Estimates, from a fitted model

# ML-estimated static dielectric constant; ML-estimated melting point [kelvin]; ML-estimated enthalpy of formation ΔH_f [eV atom⁻¹]; ML-estimated room-temperature thermal conductivity [W m⁻¹ K⁻¹]
Bi₄SnO₇ 46.4, 1200, -1.35, 1.2
FeSc₃O₆ 17.3, 2200, -3.34, 7.8
TaMn₂InO₆ 19.6, 1900, -2.41, 3.5
Pb₂MnSe₇Si₂ 22.3, 1100, -0.59, 0.65